README: all listed values are machine-learned estimates of what the stated method would give and should not be cited as calculations or measurements. Some random noise has been added.

Property: pair dissociation energy (energy needed to split the neutral pair into isolated neutral defects); system: Si (Fd-3m) containing the Ni_i defect and one Fe atom in an interstitial position as nearest neighbours; ML-HSE06 value: about 0.8 eV.
Estimated interfacial segregation energy (energy at the preferred interface site, taking the semiconductor interior as zero) for an interface between CoSi2 and Ge(111) containing the Ni_i defect (remark: an idealized interface) (ML-r2SCAN): -1.83 eV.
For a system consisting of a single F interstitial sitting between the ScB12 film and the Si(001) surface (remark: an idealized interface), the ML-r2SCAN segregation energy is -1.9 eV.
The ML-HSE06 result for the neutral-pair binding energy of the 1NN complex of Bi at a site normally held by Si with a vacancy left by a missing Si atom in Si3N4 is 6.2 eV.
The ML-HSE06 result for the defect-defect binding energy of the Zn_i defect as a nearest neighbour of In on a host lattice site in Si (Fd-3m) (remark: all defects neutral) is 1.9 eV.
If ML-r2SCAN is used for the B-on-Si substitution at an interface site in the Re/Si(111) stack (remark: an idealized interface), the resulting bulk-to-interface transfer energy (dopant energy at the best interface site minus that in the semiconductor) is about -0.5 eV.
The short answer is that the ML-r2SCAN segregation energy (final minus initial energy as the dopant leaves the semiconductor interior for the best interface site) for an interstitial Ta atom at the boundary between SiGe(001) and a film of NbGa3 (relaxed from COD 8107412) (remark: an idealized interface) is about -2.47 eV.
Evaluating the bulk-to-interface transfer energy (dopant energy at the best interface site minus that in the semiconductor) for the BaGe/Si(111) interface with a substitutional In atom (remark: an idealized interface) with ML-r2SCAN gives -1.0 eV.
In the case of TiN(001) deposited over B at 1/3 monolayer coverage on C49-type TiSi2(001) (remark: not checked against measurements), the relaxed work of separation (impurity left on the energetically preferred surface) from ML-r2SCAN is 1.6 J/m².
ML-r2SCAN predicts the best-site segregation energy for Mg at a site normally held by Ge at the Ge(001) face beneath a layer of TiB2 (remark: an idealized interface) to be -1.7 eV.
Turning to the W_i defect at the buried interface of Ti (hcp)-covered Si(001) (remark: an idealized interface), the ML-r2SCAN segregation energy (minimum dopant energy over interface sites minus its energy within the semiconductor) amounts to -3.76 eV.
System: a single BeGaV defect in germanium (remark: all defects neutral); functional: ML-HSE06; total vacancy-dopant binding energy: about 1.4 eV.
In the case of the amorphous Ba0.8La0.2O1.1/Si(001) heterointerface hosting interstitial Al (remark: an idealized interface; a learned potential made the glass), the segregation energy (dopant energy at the best interface site minus that inside the semiconductor) from ML-r2SCAN is -3.45 eV.
For reference, the ML-HSE06 binding energy for F substituting for O next to an interstitial Al atom in GeO2 (P42/mnm) (remark: all defects neutral) is -0.8 eV.
With ML-HSE06, the total association energy (energy released when the vacancy and all dopants come together, all species neutral) for a cluster of one Si and three S substituted next to a vacancy in germanium is 6.4 eV.
The table lists the ML-r2SCAN best-site segregation energy (interface minus semiconductor interior) for a single Co interstitial at an interface site in the Re/Si(001) stack (remark: an idealized interface) as about -2.8 eV.
When the C interstitial at the interface of Si(111) with an overlayer of Rh2Sn (remark: an idealized interface) is treated with ML-r2SCAN, the segregation energy (best interface site versus semiconductor bulk, negative values favour pile-up) is -1.9 eV.
